Formula & Method & Remark & Effective work function [eV] \\
\hline
amorphous HfO₂ covered by Pd₃Pt, with 7 interfacial O atoms per nm² & ML-r²SCAN & a learned potential made the glass; this method failed a lab check & 6.21 \\